Estimated by a model fitted to DFT

1. rhombohedral Bi2Te3(0001) on orthorhombic Au2O3(100): ML-estimated r²SCAN+rVV10 separation work 0.69 J m⁻²
2. orthorhombic Sn2S3(001) on stannite Ag2ZnSnS4(110): ML-estimated r²SCAN+rVV10 separation work 0.32 J m⁻²
3. Fm-3m Ni(110) on Fm-3m CaO(100): ML-estimated r²SCAN+rVV10 (remark: this method failed a lab check: work of separation) separation work 1.01 J m⁻²
4. trigonal Ag2F(01-11) on rock-salt HoS(100): ML-estimated r²SCAN+rVV10 separation work 2.18 J m⁻²
5. hexagonal Tc(10-10) on C40 TaGe2(0001): ML-estimated r²SCAN+rVV10 separation work 4.28 J m⁻²
6. hexagonal SrPd5(11-21) on hexagonal Mo2GaC(0001): ML-estimated r²SCAN+rVV10 separation work 3.99 J m⁻²
7. hexagonal SrPd5(11-21) on chalcopyrite MgGeAs2(110): ML-estimated r²SCAN+rVV10 (remark: this method failed a lab check: work of separation) separation work 2.18 J m⁻²
8. tetragonal Ta3B2(100) on cubic NbC(100): ML-estimated r²SCAN+rVV10 separation work 4.47 J m⁻²
9. Fm-3m InTe(111) on P-31c Ti6O(0001): ML-estimated r²SCAN+rVV10 separation work 2.51 J m⁻²
10. monoclinic Ni3Sn4(20-1) on scheelite-type CaZnF4(001): ML-estimated r²SCAN+rVV10 (remark: this method failed a lab check: work of separation) separation work 0.39 J m⁻²
11. orthorhombic TlF(100) on HfO2(010) [Pbca]: ML-estimated r²SCAN+rVV10 separation work 0.56 J m⁻²
12. RhSi(110) with a Ca(111) overlayer: ML-estimated r²SCAN+rVV10 (remark: this method has passed no lab check, and failed one on pairs that react) ideal work of separation (W_sep) 2.56 J m⁻²
13. cubic Yb(100) on hexagonal Dy(0001): ML-estimated r²SCAN+rVV10 separation work 1.67 J m⁻²
14. P-4m2 Si3Ge(112) [diamond structure (110)] on P-4m2 InGaP2(112) [zincblende (110)]: ML-estimated r²SCAN+rVV10 separation work 2.42 J m⁻²
15. P4/mmm FePd(101) on Cmcm Fe3Al2Si4(001): ML-estimated r²SCAN+rVV10 separation work 3.62 J m⁻²
16. enargite-type Cu3PSe4(010) on rhombohedral YOF(0001): ML-estimated r²SCAN+rVV10 separation work 0.34 J m⁻²
17. orthorhombic SrHfO3(001) on cubic NaCl(100): ML-estimated r²SCAN+rVV10 separation work 0.51 J m⁻²
18. monoclinic YTaO4(010) on rhombohedral TlBiTe2(0001): ML-estimated r²SCAN+rVV10 separation work 0.3 J m⁻²
19. WC-type ZrTe(10-11) on InSe(0001) [P-6m2]: ML-estimated r²SCAN+rVV10 (remark: this method failed a lab check: work of separation) separation work 1.22 J m⁻²
20. I4/mmm MoSi2(001) on I4/mmm Ca4Sb2O(001): ML-estimated r²SCAN+rVV10 (remark: this method failed a lab check: work of separation) separation work 1.1 J m⁻²
21. Pm-3m CuAu3(100) on P42/mnm MnF2(100): ML-estimated r²SCAN+rVV10 (remark: this method failed a lab check: work of separation) separation work 0.62 J m⁻²
22. tetragonal CuAlSe2(101) on monoclinic HfO2(10-1): ML-estimated r²SCAN+rVV10 separation work 1.23 J m⁻²
23. Fm-3m ZrC(100) on Cmcm BaPd(010): ML-estimated r²SCAN+rVV10 separation work 0.96 J m⁻²
24. hexagonal Ti2AlC(0001) on α-CdP2(100): ML-estimated r²SCAN+rVV10 (remark: this method failed a lab check: work of separation) separation work 2.56 J m⁻²